Calculated results with some random noise added

Compound; Space group; System; Theory; Remark; Result
diamond cubic Si; Fd-3m; Au on Si's site next to In on Si's site; approximate HSE06; -; transition level above valence band (0/-1) 0.46 eV
corundum (Al2O3); -; nearest-neighbor Si(Al)–V(Al) pair; approximate HSE06; "Si_Al–v_Al(+2) can rearrange into a lower defect; the host may rearrange around Si_Al–v_Al(+2); Si_Al–v_Al can rearrange into a lower defect; the host may rearrange around v_Al(+1); v_Al can rearrange into a lower defect"; binding energy (positive if they attract) (Si_Al(+1) + v_Al(+1) → Si_Al–v_Al(+2)) -0.16 eV
CaF2; Fm-3m; Y on Ca's site next to a vacancy of F; approximate HSE06; -; transition level above valence band (+2/+1) 6.98 eV
4H-SiC; -; nearest-neighbor C(Si)–N(C) pair; approximate HSE06; -; binding energy (positive if they attract) (C_Si(0) + N_C(+1) + 2 e⁻ → C_Si–N_C(-1)) 2 eV
wurtzite GaN; P63mc; interstitial H next to interstitial N; approximate HSE06; -; transition level above valence band (+2/+1) 0.38 eV
monoclinic HfO2; P21/c; Sn on Hf's site next to interstitial O; approximate HSE06; -; binding energy (positive if they attract) (Sn_Hf(0) + O_i(-2) → Sn_Hf–O_i(-2)) -0.33 eV
Ag; -; migration of the Cu(Ag)–V(Ag) pair; approximate r2SCAN; -; migration barrier (in all three dimensions) 0.49 eV
Si2N2O; No. 36; nearest-neighbor V(O)–V(O) pair; approximate HSE06; -; binding energy (positive if they attract) (v_O(0) + v_O(+2) → v_O–v_O(+2)) 0.01 eV
2H-MoS2; P63/mmc; C on S's site next to W on Mo's site; approximate HSE06; -; transition level below conduction band (0/-1) 0.76 eV
ZnO; -; interstitial vanadium diffusion, +3 charge state, unpaired electrons: 2; approximate HSE06; In r2SCAN a form with the displaced host atom further from the guest, or the host further rearranged, lies up to 0.3 eV below the lowest compact form; migration barrier (in all three dimensions) 1.71 eV
AlN; -; nearest-neighbor Mg(Al)–O(N) pair; approximate HSE06; at or just beyond a band edge in HSE06; transition level above valence band (0/-2) 6.35 eV
baddeleyite (ZrO2); -; nearest-neighbor Nb(Zr)–V(O) pair; approximate HSE06; -; binding energy (positive if they attract) (Nb_Zr(0) + v_O(+1) → Nb_Zr–v_O(+1)) 0.87 eV
bixbyite In2O3; -; nearest-neighbor F(O)–N(O) pair; approximate HSE06; -; transition level above valence band (+1/0) 1.36 eV
CuAu-type In0.5Ga0.5As; -; nearest-neighbor S(As)–Sn(In) pair, an ordered alloy; approximate HSE06; -; binding energy (positive if they attract) (between neutral defects) -0.47 eV
MgO; -; migration of the Cl(O)–V(O) pair, +3 charge state; approximate r2SCAN; -; migration barrier (in all three dimensions) 1.98 eV
GaP; -; nearest-neighbor O(P)–Te(P) pair; approximate HSE06; the host may rearrange around O_P–Te_P(0); transition level above valence band (+2/0) 1.47 eV
low quartz (SiO2); -; nearest-neighbor C(O)–Mg(Si) pair; approximate HSE06; "C_O–Mg_Si(+2) has rearranged away from the named sites; C_O–Mg_Si(+2) may not be converged; the host may rearrange around Mg_Si(+1); a lower state of Mg_Si(+1) may be missing"; binding energy (positive if they attract) (Fermi level at the valence band's top) 7.36 eV
cubic diamond (C); -; nearest-neighbor Mg(C)–Sn(C) pair; approximate HSE06; -; transition level above valence band (+2/+1) 0.23 eV
ordered Hf0.5Zr0.5O2; No. 7; nearest-neighbor W(Hf)–V(Zr) pair, an ordered alloy; approximate HSE06; a level of W_Hf–v_Zr may be missing; transition level above valence band (-2/-3) 3.68 eV
quartz-type GeO2; -; nearest-neighbor N(O)–V(O) pair; approximate HSE06; "N_O–v_O(+2) has rearranged away from the named sites; a lower state of N_O–v_O(+2) may be missing; N_O–v_O(+1) has rearranged away from the named sites"; transition level above valence band (+2/+1) 1.38 eV
bixbyite Y2O3; No. 206; interstitial tungsten (W(i)) diffusion, +2 charge state, unpaired electrons: 2; approximate r2SCAN; -; migration barrier (in all three dimensions) 3.04 eV
h-BN; -; nearest-neighbor Mg(B)–V(N) pair; approximate HSE06; -; binding energy (positive if they attract) (Mg_B(0) + v_N(+1) → Mg_B–v_N(+1)) 3.79 eV
rhombohedral LaAlO3; No. 167; interstitial boron (B(i)) diffusion, +3 charge state; approximate r2SCAN; -; migration barrier (within the (0 0 1) plane) 1.52 eV
2H-WSe2; -; nearest-neighbor V(Se)–V(Se) pair; approximate HSE06; -; binding energy (positive if they attract) (v_Se(-1) + v_Se(0) → v_Se–v_Se(-1)) 0.69 eV